Formula	Theory	Remark	Result
Cmcm VB(001) on Fm-3m MgO(100)	ML-r2SCAN+rVV10	this method failed a lab check	work of separation 1.50 J/m²
amorphous Se27Si32Te41	ML-r2SCAN with HSE06's shift	a learned potential made the glass; this method failed a lab check	estimated Tauc gap 1.45 eV